CaMg(CO3)2 in R-3, No. 148, Fe_Mg by ML-hybrid DFT (HSE06) (remark: further charges may be stable) => transition level above valence band (0/-1) 5.86 eV
Lu2WO6 in P212121, Nb on W's site by ML-hybrid DFT (HSE06) (remark: further charges may be stable) => transition level above valence band (0/-1) 1.15 eV
YSbO4 in I4_1/amd, No. 141, Si_Sb by ML-r2SCAN with HSE06 band edges (remark: further charges may be stable) => transition level above valence band (0/-1) 1.73 eV
Cd2GeSiAs4 in I-4, No. 82, Zn_Ge by ML-r2SCAN+rVV10 with HSE06 band edges (remark: further charges may be stable) => transition level above valence band (0/-1) 0.04 eV
CdNiSnO4 in Imma, No. 74, O_Sn by ML-DD-RSH-CAM (remark: further charges may be stable) => transition level above valence band (0/-1) 2.55 eV
ZnGa2GeN4 in I-42m, No. 121, Rh_N by ML-r2SCAN with HSE06 band edges (remark: further charges may be stable) => transition level above valence band (0/-1) 2.48 eV
WO(P2O7) in C2/m, No. 12, Re_W by ML-DD-RSH-CAM (remark: further charges may be stable) => transition level above valence band (0/-1) 3.83 eV
Sc4In2O9 in P-3c1, Cl on O's site by ML-r2SCAN with HSE06 band edges (remark: further charges may be stable) => transition level above valence band (0/-1) 4.85 eV